Estimates, from a fitted model

For each compound: ML-estimated hardness [GPa]; ML-estimated formation enthalpy [eV per atom]; ML-estimated polycrystalline bulk modulus [GPa]
Tb2Ni2PtC = 6.4 -0.65 138
ZrEuGe (Pnma, no. 62) = 3.74 -0.76 59
Fe0.48Ni0.52As (Pnma, no. 62) = 5.1 -0.27 132
EuHfFe3Ni6S13 = 3.55 -0.82 85
chromium diarsenide = 7.1 -0.22 121
Y5Mg5Zn12Ru4Si6 = 6.6 -0.51 97
BaCr2GeSe6 (R3, no. 146) = 3.51 -0.95 43.5
Pd0.96Pt0.02Bi1.02Cu0.0006Ag0.0294Se0.94S0.02 (P213) = 2.87 -0.38 83
AgSn = 1.10 -0.01 62
ZrCu2Hg2S5 = 1.63 -0.72 56
Zr2SiSn = 6.4 -0.85 121
Ni0.44Mn0.56 (Fm-3m, no. 225) = 3.93 -0.17 112
PbDyCuS3 = 1.90 -1.23 55
In2Sb2Te2O3 = 1.94 -0.99 45.9
MgCrPd = 3.26 -0.31 103
CuGe = 3.81 0.00 102
Cd4Si3GeAs6P2 = 6.0 -0.20 75
Co11Sn8 = 6.6 -0.09 145
DyC2O2 (P4/mbm, no. 127) = 4.72 -1.86 94
Pt0.75Cu0.25 = 2.12 -0.07 246
PrTl9Te6 = 1.15 -0.49 29.8
Hf0.7W0.3C = 25.2 -0.82 283
NiSc2Pd5B = 6.8 -0.78 171
Pr0.8Fe2.2 = 4.31 -0.01 85
Zr2NbFeGe2O12 = 8.5 -2.67 161
EuAlTe3 = 1.80 -1.13 28.9
PdW2 = 6.0 0.01 278
MoPtZr (Im-3m, no. 229) = 7.9 -0.62 210
Sr3Ga6Ge5S22 = 4.02 -1.04 38.5
Gd0.31Y0.69PtCd = 4.13 -0.85 99
Gd0.89Ce0.11Ni3 = 4.92 -0.35 126
NaH2PSe4 = 1.16 -0.36 16.7